This document contains no calculations or measurements, only machine-learned estimates of what each named method would give. Some random noise has been added.

With exchange and correlation described by estimated HSE06, the incremental binding energy (separate cluster and interstitial minus the combined complex, all neutral) for the C3V complex in germanium after capturing H at an interstitial site is 3.5 eV.
The estimated r2SCAN functional places the energy of segregation (dopant at the optimal interface site minus dopant in the semiconductor) for a substitutional Be atom at the junction of Ir2Si (Co2Si type) and Si(111) (remark: an idealized interface) at -1.89 eV.
With the estimated HSE06 functional, the defect binding energy (pair and separate parts all uncharged, positive means bound) for a defect pair in SiGe, ordered as zinc blende (the real alloy is random) with the Ru_Ge substitutional defect next to the Ru-on-Si substitution works out to 0.48 eV.
The estimated HSE06 number for the binding energy (neutral pair relative to its separate neutral parts, positive if bound) of one Sc atom in an interstitial position immediately neighbouring H occupying one O site in α-quartz SiO2 is about 2.1 eV.
Property: film-substrate work of separation (including relaxation, with the impurity remaining on the surface where it is more stable); system: Ag(111) on NiGe(111) (MnP structure) with F at 0.91 monolayer coverage where the two meet (remark: not checked against measurements); estimated r2SCAN value: 0.74 J/m2.
In the case of In(101) in contact with ZrO2(101) (tetragonal zirconia structure) across an interface containing 5.3e14 S atoms per square centimetre (remark: this method failed a lab check: a work of adhesion's change between two substrates), the relaxed interfacial work of separation from estimated r2SCAN+rVV10 is 0.4 J/m2.
For the first-neighbour pair formed by the Se-on-Si substitution and H at a site normally held by Ge in SiGe, ordered as zinc blende (the real alloy is random), the defect binding energy (pair and separate parts all uncharged, positive means bound) at the estimated HSE06 level of theory is about 1.9 eV.
Note on the Au(111)/PdSi(111) (MnP structure) interface after the addition of 13.5 atoms/nm² of H (remark: this method has passed no lab check, and failed one on pairs that react): work of separation with estimated r2SCAN+rVV10 is about 1.0 J/m2.
According to estimated HSE06, the defect-pair binding energy (all species neutral, positive for attraction) for an interstitial Ni atom paired with La at a site normally held by Ti at nearest-neighbour distance in anatase TiO2 equals 3.4 eV.
Note that the estimated r2SCAN+rVV10 relaxed interfacial work of separation for Sb(0001) in contact with Mo-ended cubic perovskite-type SrMoO3(001) across an interface containing 6.4 atoms/nm² of F (remark: this method has passed no lab check, and failed one on pairs that react) is 0.2 J/m2.
